Values estimated by a neural network:

| Compound | Symmetry | System | Functional | Remark | Result |
|---|---|---|---|---|---|
| P4$_{2}$/mnm SnO$_{2}$(100) covered by P4mm PbTiO$_{3}$(100) | - | - | ML-r2SCAN+rVV10 with HSE06 band edges | - | valence offset (film less substrate) 1.5 eV |
| Cs2S | Fm-3m | (110) surface | ML-RPBE | - | adsorption energy of H by RPBE 0.6 eV |
| crystalline TaZrC2 on amorphous ZrO2 with 2 O/nm² between them | - | - | ML-DFT (r2SCAN) | a learned potential made the glass; this method failed a lab check | effective work function 4.7 eV |
| YNi/AlP(001) interface | - | - | ML-r2SCAN with HSE06 band edges | this method failed a lab check | electron barrier 0.3 eV |
| lithiophosphate-type Li$_{3}$PO$_{4}$(110) with a V(110) overlayer | - | - | ML-r2SCAN+rVV10 | this method failed a lab check | work of separation 0.8 J/m² |
| orthorhombic MgPtSi | #62 | - | ML-hybrid DFT (HSE06) | - | estimated band gap 0.0 eV |
| cubic NbIrCuV | #216 | - | ML-DFT (r2SCAN) | - | shear modulus 58 GPa |
| (0001)-oriented rhombohedral Rh$_{7}$Sr$_{5}$Al$_{10}$ surface | #166 | - | ML-DFT (r2SCAN) | - | adsorption energy of S by r2SCAN -2.7 eV |